$\mathrm{V_{Sb}}$ in chalcopyrite MgGeSb$_{2}$ was studied in ML-r²SCAN+rVV10 with HSE06 band edges (remark: further charges may be stable), where its (0/-) level relative to the valence band maximum equals 0.23 eV.
Within ML-r²SCAN+rVV10 with HSE06 band edges, Ga(010)/ML phosphorene (remark: this method failed a lab check) is found to have an electron injection barrier of 0.56 eV.
Within ML-HSE06 + SOC, In0.25Ga0.75As0.3125Sb0.6875/In0.5Al0.5As0.625Sb0.375 on GaSb(110) (remark: this method failed a lab check) is found to have a barrier height for electrons going from In$_{0.25}$Ga$_{0.75}$As$_{0.3125}$Sb$_{0.6875}$ to In$_{0.5}$Al$_{0.5}$As$_{0.625}$Sb$_{0.375}$ of 0.22 eV.
Within ML-r2SCAN, the (001) facet of Nb$_{2}$O$_{5}$ (niobium pentoxide) in C2/c, no. 15 (from the bulk band edges) is found to have an ionisation energy of 8.23 eV.
Within ML-r2SCAN, BaAg(TeO$_{4}$)$_{2}$ in C2/m, no. 12 is found to have a m$_{e}$* of 5.0 m₀.
C$_{10}$H$_{16}$N$_{2}$O$_{4}$ in P$\bar{1}$, no. 2 was studied in ML-r²SCAN+rVV10, where its shear modulus equals 6.7 GPa.
C6H8AgBF4N4 in P-1 was studied in ML-r²SCAN+rVV10, where its m$_{e}$* equals 3.3 m₀.
Within ML-r²SCAN+rVV10, Te$_{20}$H$_{20}$Cl$_{2}$N$_{2}$O$_{4}$ in P$\bar{1}$, no. 2 is found to have a m$_{e}$* of 0.62 m₀.
SiO$_{2}$/HfO$_{2}$ (amorphous, oxide dipole layer with Li/Ti = 75/25) was studied in ML-r2SCAN (remark: a learned potential made the glass; this method failed a lab check; the HfO2 is largely crystalline), where its threshold voltage shift equals -0.780 V.
Li$_{3}$AgS$_{2}$ in R$\bar{3}$c, no. 167 was studied in ML-r²SCAN+rVV10, where its hole effective mass equals 0.96 m₀.
The (21-30) surface of Cu2Sc6S9 in P-31m was studied in ML-r2SCAN, where its work function φ equals 4.00 eV.
Within ML-HSE06, the (10-1) face of TlCa2N2I in P2_1/m, No. 11 (from the bulk band edges) is found to have an ionisation energy of 4.84 eV.